- ZnTe/Hg0.4375Zn0.5625Se0.125Te0.875 heterostructure on a (110) GaSb substrate: ML-HSE06 + SOC (remark: this method failed a lab check) band offset CBM(Hg0.4375Zn0.5625Se0.125Te0.875) − CBM(ZnTe) -0.9 eV
- AlAs0.9375Sb0.0625/Al0.5Ga0.5As on In0.125Al0.875As(001): ML-HSE06 + SOC (remark: this method failed a lab check) band offset CBM(Al0.5Ga0.5As) − CBM(AlAs0.9375Sb0.0625) 0.2 eV
- In0.625Al0.1875Ga0.1875As/In0.25Al0.6875Ga0.0625As on InP(001): ML-HSE06 + SOC (remark: this method failed a lab check) band offset CBM(In0.25Al0.6875Ga0.0625As) − CBM(In0.625Al0.1875Ga0.1875As) 0.7 eV
- In0.0625Al0.9375As0.6875P0.3125/In0.4375Al0.5625As0.8125P0.1875 on Ge(110): ML-HSE06 + SOC (remark: this method failed a lab check) band offset CBM(In0.4375Al0.5625As0.8125P0.1875) − CBM(In0.0625Al0.9375As0.6875P0.3125) 0.0 eV
- Ga0.4375In0.5625As/GaAs heterostructure on a (001) GaAs substrate: ML-HSE06 + SOC (remark: this method failed a lab check) band offset CBM(GaAs) − CBM(In0.5625Ga0.4375As) 0.4 eV
- Ge/Sn0.125Y0.875 heterostructure on a (110) Si substrate: ML-HSE06 + SOC (remark: this method failed a lab check) band offset CBM(Y0.875Sn0.125) − CBM(Ge) -0.2 eV
- Ga0.9375In0.0625Sb/AlSb0.3125As0.6875 heterostructure on a (001) InAs substrate: ML-HSE06 + SOC (remark: this method failed a lab check) band offset CBM(AlAs0.6875Sb0.3125) − CBM(In0.0625Ga0.9375Sb) 0.0 eV
- Cd0.375Hg0.625S/Al0.625Ga0.375P0.5Sb0.5 heterostructure on a (001) InP substrate: ML-HSE06 + SOC (remark: this method failed a lab check) band offset CBM(Al0.625Ga0.375P0.5Sb0.5) − CBM(Hg0.625Cd0.375S) 1.3 eV